Machine-learning estimates, not calculations

compound  theory  remark  work of separation per unit area [J/m2]
Pnma PtGe(001) on P63/mmc Er(0001)  ML-predicted r2SCAN+rVV10  -  3.65
tetragonal YSi2(101) on a tetragonal VNi3(112) substrate  ML-predicted r2SCAN+rVV10  -  3.64
orthorhombic PtSi(101) on an orthorhombic Ru2Si(100) substrate  ML-predicted r2SCAN+rVV10  -  4.01
P42/mnm MoO2(100) on C2/m In2Si2O7(010)  ML-predicted r2SCAN+rVV10  this method failed a lab check: work of separation  0.55